Machine-learning estimates, not calculations

## I4/mmm Pt2Si(112) on Fm-3m NaBr(100)
surrogate r²SCAN+rVV10 results
remark: this method failed a lab check: work of separation
work of separation: 0.45 J/m²

## WC(10-10)/V3B2(110)
surrogate r²SCAN+rVV10 results
work of separation: 6.19 J/m²

## TiSi(110)/BaCeO3(001)
surrogate r²SCAN+rVV10 results
remark: this method failed a lab check: work of separation
work of separation: 1.58 J/m²

## AlB2-type YSi2(10-10)/Pr2O2S(01-11)
surrogate r²SCAN+rVV10 results
remark: this method failed a lab check: work of separation
work of separation: 0.76 J/m²